Machine-learning estimates, not calculations

Co2FeGa(100) on an Ir3Ge7(100) substrate
functional: ML-predicted r2SCAN+rVV10
interfacial work of separation: 3.1 J/m^2